Estimated by a model fitted to DFT

## 4H-SiC, Sn replacing C adjacent to Ga replacing Si
surrogate DFT-HSE06 results
Eb for (Ga_{Si}-Sn_{C})^+1 from Ga_{Si}^-1 + Sn_{C}^+2 (positive means attraction): 1.47 eV

## monoclinic HfO2 (space group P2_1/c, #14), O self-interstitial adjacent to Mn in an interstitial position
surrogate DFT-HSE06 results
Eb for Fermi level at the conduction band minimum (positive means attraction): -0.07 eV

## theta-Al2O3 (space group C2/m, #12), C in an interstitial position adjacent to Cl replacing O
ML-predicted DFT-HSE06 results
Eb for neutral defects (positive means attraction): 2.68 eV